Estimated by a model fitted to DFT

Task: estimate the ML-r2SCAN+rVV10 result for SrNbO3(010) covered by erbium arsenide (100).
Answer: work of separation 2.21 J/m²

Task: estimate the ML-r2SCAN+rVV10 result for scandium diboride (11-20) covered by iridium(111).
Answer: work of separation 5.13 J/m²

Q: What does ML-r2SCAN+rVV10 give for Al5C3N(0001) covered by tantalum(110) (remark: this method failed a lab check: work of separation)?
A: The work of separation is 2.18 J/m².

Q: What does ML-r2SCAN+rVV10 give for copper(II) sulfide (0001) covered by tungsten diphosphide (010)?
A: The work of separation is 1.22 J/m².

Task: estimate the ML-r2SCAN+rVV10 result for holmium monosulfide (100) covered by CaAg(001).
Answer: work of separation 1.17 J/m²

Task: estimate the ML-r2SCAN+rVV10 result for potassium auride oxide (110) covered by diiron boride (001) (remark: this method failed a lab check: work of separation).
Answer: work of separation 0.44 J/m²

Q: What does ML-r2SCAN+rVV10 give for Pa-3 PdAs2(100) on Pm-3m SrZrO3(100) (remark: this method failed a lab check: work of separation)?
A: The work of separation is 0.93 J/m².

Q: What does ML-r2SCAN+rVV10 give for SrTiN2(001) covered by indium phosphide (100)?
A: The work of separation is 0.91 J/m².

Q: What does ML-r2SCAN+rVV10 give for cobalt disilicide (110) covered by nickel disilicide (111)?
A: The work of separation is 2.46 J/m².

Q: What does ML-r2SCAN+rVV10 give for gallium antimonide (111)A covered by trinickel silicide (111) (remark: this method failed a lab check: work of separation)?
A: The work of separation is 1.95 J/m².

Q: What does ML-r2SCAN+rVV10 give for CuAu(101) on lanthanum phosphate (001) (monazite type) (remark: this method failed a lab check: a work of adhesion's change between two substrates)?
A: The work of separation is 0.7 J/m².

Q: What does ML-r2SCAN+rVV10 give for gallium antimonide (110) covered by cobalt monogermanide (001) (remark: this method failed a lab check: work of separation)?
A: The work of separation is 1.94 J/m².

Task: estimate the ML-r2SCAN+rVV10 result for Pm-3n Mo3Ge(100) on Pm-3m TaIr3(100).
Answer: work of separation 4.77 J/m²

Task: estimate the ML-r2SCAN+rVV10 result for cobalt aluminide (111) covered by hafnium dodecaboride (111).
Answer: work of separation 5.24 J/m²

Task: estimate the ML-r2SCAN+rVV10 result for Cmcm ScGe(001) on Fm-3m MgO(100) (remark: this method failed a lab check: work of separation).
Answer: work of separation 0.63 J/m²

Task: estimate the ML-r2SCAN+rVV10 result for titanium nitride (001) on lithium phosphate (010) (lithiophosphate type) (remark: this method failed a lab check: a work of adhesion's change between two substrates).
Answer: work of separation 0.69 J/m²

Task: estimate the ML-r2SCAN+rVV10 result for lanthanum(001) on zirconia(001) (baddeleyite structure) (remark: this method failed a lab check: a work of adhesion's change between two substrates).
Answer: work of separation 1.94 J/m²

Q: What does ML-r2SCAN+rVV10 give for scandium(0001) on BaO-terminated barium stannate (001) (cubic perovskite type) (remark: this method failed a lab check: a work of adhesion's change between two substrates)?
A: The work of separation is 1.5 J/m².

Task: estimate the ML-r2SCAN+rVV10 result for Fm-3m Pt(111) on F-43m AlAs(111)A (remark: this method failed a lab check: work of separation).
Answer: work of separation 2.41 J/m²

Q: What does ML-r2SCAN+rVV10 give for P6/mmm YbSi2(11-20) on P6/mmm YGa2(11-20)?
A: The work of separation is 2.53 J/m².

Q: What does ML-r2SCAN+rVV10 give for P63/mmc Ti3SiC2(0001) on P6/mmm AlB2(0001)?
A: The work of separation is 7.13 J/m².

Q: What does ML-r2SCAN+rVV10 give for tetragonal barium titanate (100) covered by iron rhodium (110) (remark: this method failed a lab check: work of separation)?
A: The work of separation is 2.01 J/m².

Q: What does ML-r2SCAN+rVV10 give for copper gallium oxide (01-12) covered by FeCo(110) (remark: this method failed a lab check: work of separation)?
A: The work of separation is 1.83 J/m².

Q: What does ML-r2SCAN+rVV10 give for SrCaGe(001) covered by YPt3(100) (remark: this method failed a lab check: work of separation)?
A: The work of separation is 3 J/m².

Task: estimate the ML-r2SCAN+rVV10 result for Mn2Au(001) covered by dihafnium silicide (001).
Answer: work of separation 3.62 J/m²

Task: estimate the ML-r2SCAN+rVV10 result for tungsten disilicide (001) covered by titanium monoselenide (10-10).
Answer: work of separation 1.49 J/m²

Q: What does ML-r2SCAN+rVV10 give for InGaSb2(100) [zincblende (110)] covered by titanium silicon carbide (10-12) (remark: this method failed a lab check: work of separation)?
A: The work of separation is 1.49 J/m².

Q: What does ML-r2SCAN+rVV10 give for zirconium monosilicide (010) covered by yttrium sesquicarbide (100)?
A: The work of separation is 1.84 J/m².

Q: What does ML-r2SCAN+rVV10 give for barium selenide (100) covered by dirhodium phosphide (111) (remark: this method failed a lab check: work of separation)?
A: The work of separation is 1.06 J/m².

Q: What does ML-r2SCAN+rVV10 give for beryllium telluride (110) covered by antimony trisulfide (100)?
A: The work of separation is 0.33 J/m².

Q: What does ML-r2SCAN+rVV10 give for zinc selenide (110) covered by Pt3Te4(0001) (remark: this method failed a lab check: work of separation)?
A: The work of separation is 0.28 J/m².

Q: What does ML-r2SCAN+rVV10 give for NaHoS2(0001) covered by TiAlN2(001) [rock salt (100)] (remark: this method failed a lab check: work of separation)?
A: The work of separation is 0.72 J/m².